Surrogate-model predictions

Calculations on TaRu(101) [P4/mmm] on a NiO(100) [Fm-3m] substrate with estimated r2SCAN+rVV10 (remark: this method failed a lab check: work of separation) yield an interface separation energy of 2.37 J m⁻².
Calculations on Cu3Sn(001) [Pmmn] on an Al2TiO5(011) [Cmcm] substrate with estimated r2SCAN+rVV10 (remark: this method failed a lab check: work of separation) yield an interface separation energy of 0.37 J m⁻².
Calculations on In(110) [I4/mmm] on a ScNbO4(010) [P2/c] substrate with estimated r2SCAN+rVV10 (remark: this method failed a lab check: work of separation) yield an interface separation energy of 0.43 J m⁻².
With estimated r2SCAN+rVV10, we obtain for P-3m1 ZrTe2(0001) on Im-3m Cr(100) an interface separation energy of 1.03 J m⁻².
Calculations on CuBr(100) [F-43m] on an AgIn5Se8(001) [P-42m] substrate with estimated r2SCAN+rVV10 yield an interface separation energy of 0.49 J m⁻².
Calculations on Ba(110) in contact with YOF(0001) (rhombohedral oxyfluoride type) with estimated r2SCAN+rVV10 (remark: this method failed a lab check: a work of adhesion's change between two substrates) yield a work of interfacial separation per unit area of 0.53 J m⁻².
With estimated r2SCAN+rVV10, we obtain for Fd-3m NdPt2(110) on Pnma CaTiO3(010) (remark: this method failed a lab check: work of separation) an interface separation energy of 2.17 J m⁻².
Calculations on Ru2B3(10-12) [P63/mmc] on a Sc2C(10-10) [P-3m1] substrate with estimated r2SCAN+rVV10 yield an interface separation energy of 3.74 J m⁻².
With estimated r2SCAN+rVV10, we obtain for Pnma IrGe(001) on I-42m Cu2ZnGeS4(110) (remark: this method failed a lab check: work of separation) an interface separation energy of 1.41 J m⁻².
With estimated r2SCAN+rVV10, we obtain for Pm-3m RuAl(111) on Pm-3m ThRh3(111) an interface separation energy of 3.93 J m⁻².
With estimated r2SCAN+rVV10, we obtain for Pt(111) on Nb-ended NbB2(0001) (aluminium diboride structure) (remark: this method has passed no lab check, and failed one on pairs that react) a work of interfacial separation per unit area of 6.14 J m⁻².
With estimated r2SCAN+rVV10, we obtain for ScPtSb(100) [F-43m] on a Ca4P2O(001) [I4/mmm] substrate an interface separation energy of 1.58 J m⁻².